| Crystal | Symmetry | Case | Method | Remark | Result |
|---|---|---|---|---|---|
| cubic Mo(100) contact on cubic MnS(100) | - | - | ML-r2SCAN+rVV10 with HSE06 band edges | this method failed a lab check | barrier height Φ_Bn 1.3 eV |
| Y₃Te₃S | I4₁32, no. 214 | Y and S on each other's sites, charge: 0 | ML-r2SCAN+rVV10 | - | site-exchange energy for two neighboring atoms 6.6 eV |
| BaGa₂Te₂Se₂ | Cccm, no. 66 | - | ML-evGW0 | - | estimated band-gap energy 2.5 eV |
| interface between MgRu and a-ZrO₂ | - | - | ML-DFT (r2SCAN) | a learned potential made the glass; this method failed a lab check | WF_eff 3.6 eV |